Estimates only: a machine-learned model predicted what each named method would give, and no value below is a calculation or measurement. Some random noise has been added.

For a system consisting of the lithium–sulfur complex (Li$_\text{Si}$–S$_\text{Si}$) in zincblende SiGe (ordered alloy), the ML-predicted HSE binding energy (positive if they attract) (between neutral defects) is 1.97 eV.
Applied to interstitial O attached to the vacancy-dopant cluster N2V in α-Ge, ML-predicted HSE gives the interstitial detachment energy (cost of moving the added interstitial far from the cluster, all species neutral) as 2.2 eV.
What does ML-predicted HSE give for the pairing energy (neutral pair from neutral constituents, isolated defects minus complex) of an O_Ge-Tiᵢ pair in germanium? 3.1 eV.
Entry for As on Ge's site next to Mg on Ge's site in zinc-blende SiGe (F-43m, an ordered alloy): ML-predicted HSE pair binding energy (neutral pair from neutral constituents, > 0 is attractive) = 1.54 eV.
In ML-predicted HSE, the E_bind (neutral defects, > 0 is attractive) associated with As on Ge's site next to Y on Ge's site in diamond-cubic Ge (Fd-3m) is 2.08 eV.
The trapping energy (energy released when the neutral cluster binds one more neutral interstitial) that ML-predicted HSE assigns to interstitial H bound to the Te2V cluster in diamond-cubic Ge (Fd-3m) is about 1.9 eV.
In ML-predicted HSE, the complex binding energy (neutral defects, isolated defects minus complex) associated with a substitutional Co impurity neighboring a substitutional Ga impurity in Si is 0.34 eV.
In the case of Mg on Ge's site next to Ta on Ge's site in zinc-blende SiGe (F-43m, an ordered alloy), the association energy (positive = bound) for neutral pair from neutral constituents from ML-predicted HSE is about 1.71 eV.
Within ML-predicted HSE, the binding energy of the added interstitial for the Au interstitial held at the AlV cluster in Si-I (remark: all defects neutral) comes to 4.9 eV.
Result for the hydrogen-ruthenium pair (H_i–Ru_Ge) in diamond-cubic Ge, ML-predicted HSE level, pair binding energy (energy released on pairing) for neutral defects: about 1.5 eV.
The ML-predicted HSE result for the Eb (neutral defects, energy cost of separating the pair) of the Y-F pair (Y(Si)–Fᵢ) in silicon (Si) is about 2.5 eV.
The ML-predicted HSE binding energy for neutral pair from neutral constituents (isolated defects minus complex) for Re on Si's site next to interstitial B in zinc-blende SiGe (F-43m, an ordered alloy) is about 2.7 eV.
The entry for an extra Ag atom between lattice sites bound to the PV complex in diamond cubic Si (Fd-3m) (remark: all defects neutral) records the ML-predicted HSE interstitial trapping energy as 4.59 eV.
For a system consisting of the carbon–zinc complex (C_i–Zn_i) in zinc-blende Si0.5Ge0.5 (F-43m, cubic, atomically ordered alloy), the ML-predicted HSE pairing energy for neutral pair from neutral constituents (positive = bound) is 1.8 eV.
For an extra Cl atom between lattice sites held at a cluster of one S substituted next to a vacancy in diamond-cubic Ge (Fd-3m) (remark: all defects neutral), we find the ML-predicted HSE incremental interstitial binding energy to be 2.59 eV.
Based on ML-predicted HSE, the binding energy (positive if they attract) (between neutral defects) for Sb on Si's site next to W on Ge's site in zinc-blende SiGe (F-43m, an ordered alloy) is estimated at about 1.2 eV.
For the vacancy-centred PMg2V cluster in diamond cubic elemental silicon, the total complex binding energy (summed formation energies of the neutral constituents minus that of the neutral cluster) expected from ML-predicted HSE is 5.8 eV.
The ML-predicted HSE value of the binding energy of the complex (positive if bound) for neutral defects for a nearest-neighbor Al_{Si}–Cl_{i} pair in diamond cubic Si (Fd-3m) is about 1.0 eV.
